# Surrogate-model predictions for real and hypothetical materials

| crystal | symmetry | functional | zero point energy [meV/atom] |
|---|---|---|---|
| In<sub>2</sub>Sr<sub>3</sub>P<sub>4</sub> | #58 | ML-r2SCAN meta-GGA | 31.2 |
| In<sub>2</sub>Sr<sub>2</sub>O<sub>5</sub> | #62 | ML-r2SCAN meta-GGA | 50.6 |
| PdGe<sub>2</sub>Te<sub>2</sub>S<sub>2</sub> | #12 | ML-r2SCAN+rVV10 | 31.0 |
| BiInSeS<sub>2</sub> | #36 | ML-r2SCAN+rVV10 | 27.9 |
| Zn<sub>2</sub>Ge<sub>2</sub>Sb<sub>3</sub>P | #5 | ML-r2SCAN+rVV10 | 30.8 |
| AgMgSeF | #8 | ML-r2SCAN meta-GGA | 33.7 |
| Rh<sub>9</sub>Pt<sub>3</sub>Ga<sub>2</sub>Cr<sub>2</sub> | #12 | ML-r2SCAN meta-GGA | 30.2 |
| Ga<sub>3</sub>B<sub>3</sub>Ir<sub>2</sub>Ru<sub>2</sub> | #115 | ML-r2SCAN meta-GGA | 50.0 |
| Sr2Nb2O7 | C2/m | ML-r2SCAN meta-GGA | 62.3 |
| Sc<sub>2</sub>CaO<sub>4</sub> | #62 | ML-r2SCAN meta-GGA | 65.3 |
| SnCa<sub>2</sub>Se<sub>3</sub> | #164 | ML-r2SCAN+rVV10 | 24.3 |
| BNbO<sub>4</sub> | #109 | ML-r2SCAN+U | 95 |
| Cr<sub>3</sub>RbCs<sub>2</sub>S<sub>6</sub> | #33 | ML-r2SCAN meta-GGA | 35.1 |
| Sr<sub>7</sub>As<sub>3</sub>S<sub>2</sub> | #139 | ML-r2SCAN+rVV10 | 22.7 |
| Cu<sub>3</sub>Mn | #221 | ML-r2SCAN meta-GGA | 30.7 |
| Ba<sub>3</sub>Fe<sub>3</sub>SeO<sub>14</sub>As<sub>2</sub> | #150 | ML-r2SCAN+U | 64.4 |
| TiNi<sub>2</sub>OF<sub>6</sub> | #9 | ML-r2SCAN meta-GGA | 57.3 |
| Ru<sub>2</sub>Bi<sub>8</sub>ReI<sub>7</sub> | #160 | ML-r2SCAN+rVV10 | 17.5 |
| Y2HgS4 | I-4m2 | ML-r2SCAN+rVV10 | 33.6 |
| Sc3CuO | Cmcm | ML-r2SCAN meta-GGA | 41.1 |
| NiZn<sub>2</sub>Ca<sub>4</sub>Ba<sub>2</sub>S<sub>9</sub> | #9 | ML-r2SCAN meta-GGA | 33.6 |
| Ag<sub>4</sub>Mg<sub>2</sub>CaGe<sub>2</sub>S<sub>9</sub> | #88 | ML-r2SCAN meta-GGA | 35.5 |
| TiCu<sub>4</sub>Se<sub>4</sub> | #121 | ML-r2SCAN meta-GGA | 29.3 |
| AlCdBS<sub>4</sub> | #82 | ML-r2SCAN meta-GGA | 56.2 |
| Ba2Y4PbPtO10 | Cm | ML-r2SCAN meta-GGA | 49.7 |
| TiCa<sub>2</sub>SiO<sub>6</sub> | #87 | ML-r2SCAN meta-GGA | 74.2 |
| NiCa<sub>2</sub>I<sub>4</sub>O<sub>10</sub>Cl<sub>2</sub> | #2 | ML-r2SCAN+U | 55.5 |
| Sb2GeO5 | Fddd | ML-r2SCAN+U | 63.7 |
| Li10B14O25F2 | F23 | ML-r2SCAN meta-GGA | 115 |
| Ag<sub>2</sub>AlTaSc<sub>4</sub>O<sub>11</sub> | #112 | ML-r2SCAN meta-GGA | 65.5 |
| Ag<sub>6</sub>GaInCa<sub>3</sub>Sr<sub>3</sub>P<sub>8</sub> | #14 | ML-r2SCAN meta-GGA | 29.2 |
| Bi<sub>6</sub>FeV<sub>2</sub>S<sub>12</sub>O | #148 | ML-r2SCAN+U | 33.1 |